Q: What does ML-r2SCAN+rVV10 with HSE06 band edges give for the interface between CuZn(110) and SrMoO₄(112)?
A: The electron barrier is 1.05 eV.